# ML estimates (not simulated directly)

ML-DFT-r2SCAN predicts that Sr2CoLaCu2In2 (space group P3m1) has a highest plasma frequency of 3.21 eV. ML-r2SCAN+rVV10 predicts that SnSr3B (space group Pm-3m) has a sunlight absorbed by an opaque piece of 60.1 %. ML-r2SCAN+SOC gives Dion–Jacobson Nb2LaRbO7 (space group P4/mmm) a valence spin splitting coefficient α of 0.0000 eV Å. ML-DFT-r2SCAN gives Li4Mg3Sb4 (space group Immm) a states at Fermi level with spin-orbit coupling of 0.114 per eV per atom. ML-r2SCAN+rVV10 predicts that InZnAl13Ba3Se24S (space group P1) (at 300 K) has a frequency below which heat is carried (50%) of 28.9 cm-1. ML-DFT-r2SCAN predicts that Al3Cu13 (space group Amm2) has a cohesive energy of 3.99 eV/atom. ML-r2SCAN+rVV10 predicts that BaAs2Se4 (space group R3c) has a vibrational free energy (298 K) of -54 meV/atom. ML-r2SCAN+U shifted to the HSE06 gap gives AuNiAgF6 (space group P-31c) a birefringence at 589 nm of 0.44. ML-r2SCAN+rVV10 predicts that AuBi3Co2Ba2 (space group P-43m) has a mean sound speed of 1.81 km/s. ML-DFT-r2SCAN gives SnCu4Sc2Si (space group P-3m1) an interband ε2 (1 eV) of 20.0. ML-r2SCAN with HSE06 band edges predicts that Mg on Y's site in Y5O2PS4 (space group C2/m) (in the growth that favours it most) (remark: further charges may be stable) has a formation energy with Fermi level at valence band top (charge 0) of 1.77 eV. ML-r2SCAN+rVV10 gives C2/m Al2O3(100) on Pm-3m KMgF3(100) an interface dipole of 0.88 eV.